Crystal, Symmetry, Theory, Real part ε1 of the complex permittivity for 633 nm light
hexagonal AlRu3Sr2Ge4, P-6m2, ML-r2SCAN meta-GGA, 0
hexagonal RuIrFeLa8, P-6, ML-r2SCAN meta-GGA, -4
GdNpTe4, Imm2, ML-r2SCAN meta-GGA, 5
tetragonal PtVC2, P4/mmm, ML-r2SCAN meta-GGA, -2
Sc3SbSe2, Immm, ML-r2SCAN meta-GGA, 4
orthorhombic Fe5YAs2, Immm, ML-r2SCAN meta-GGA, -1
B2 AuGd, -, ML-r2SCAN meta-GGA, -5
rhombohedral Al2AuBa, R-3m, ML-r2SCAN meta-GGA, 0
orthorhombic AlPd2MgSr2, Ibam, ML-r2SCAN meta-GGA, -11
orthorhombic Ir5Hf2Ge, Pbam, ML-r2SCAN meta-GGA, 17
monoclinic Au5Zn5Sb2, C2/m, ML-r2SCAN meta-GGA, -19
tetragonal Ni2HfLa, P4/mmm, ML-r2SCAN meta-GGA, -1
tetragonal RhTiHf2N, P4/mmm, ML-r2SCAN meta-GGA, 3
orthorhombic Cu4HfScSi2, Amm2, ML-r2SCAN meta-GGA, 6
Ti12Ga2Ag3Mo4Pt9, P2/m, ML-r2SCAN meta-GGA, 3
tetragonal Ca2ZnCo3, P4/mmm, ML-r2SCAN meta-GGA, -2